| formula | space group | system | method | remark | result |
|---|---|---|---|---|---|
| Ca$_4$PS$_2$Cl | I4/mmm | - | ML-DFT-r2SCAN | - | electron effective mass in the ab plane 0.43 m_e |
| NbHf$_5$C$_6$ | C2/m | neutral C vacancy | ML-DFT-r2SCAN | - | net moment change per monovacancy (ΔM$_{vac}$) -0.001 Bohr magnetons |
| ZnScRhO4 | Imma | Zn on Rh's site | ML-r2SCAN with HSE06 band edges | further charges may be stable | E$_c$ − ε(-/0) 2.33 eV |
| Os$_{12}$Ga$_{18}$Pr$_3$La$_2$ | Cmmm | - | ML-DFT-r2SCAN | - | wavelength of the dip in R(λ) 508 nm |
| K2ZnB6O11 | C2/c | (100) surface | ML-DFT-r2SCAN | - | estimated band gap at the surface 4.68 eV |
| MgHgSn2Se4 | I-42m | - | ML-r2SCAN+rVV10 | - | first-moment Debye temperature 228 K |
| K3Na3Ca4Pa2Se12 | P21/c | - | ML-r2SCAN + SOC | - | E$_g$ (r2SCAN+SOC) 1.45 eV |
| Ga$_5$Sm$_2$C$_3$N$_3$(11$\bar{2}$0) slab | R3m | - | ML-DFT-r2SCAN | 4f levels left out | estimated band gap at the surface 0.59 eV |
| Im-3m Ta(111) on Cm ScAl3N4(010) [wurtzite (11-20)] | - | - | ML-r2SCAN+rVV10 | - | shortest distance across the interface 1.99 Å |
| Au$_2$Pd$_2$InMn | P2$_1$/m | - | ML-DFT-r2SCAN | - | maximum local magnetic moment 4.3 Bohr magnetons |
| Ba$_6$Ti$_2$Si$_3$Ru$_4$Pb$_3$O$_{27}$ | Cm | - | ML-DFT-r2SCAN | - | averaged LO-phonon energy E$_{LO}$ 45.3 meV |
| In$_5$Sr$_2$Ba$_5$ | R$\bar{3}$m | - | ML-DFT-r2SCAN | - | universal anisotropic index 0.48 |
| Pd$_5$Ni$_5$Co$_2$La$_2$ | P6$_3$22 | - | ML-DFT-r2SCAN | - | absolute spin polarisation at the Fermi level 56.6 % |
| SnMnCa$_2$O$_6$ | P2$_1$/c | - | ML-r2SCAN+U | - | max. phonon frequency 746 cm^-1 |
| LuTeO4Br | C2/m | - | ML-r2SCAN shifted to the HSE06 gap | - | birefringence at 589 nm 0.196 |
| Mo5S8 | C2/m | neutral Mo vacancy, Mo-rich | ML-DFT-r2SCAN | - | defect formation energy (no ionic relaxation) 2.14 eV |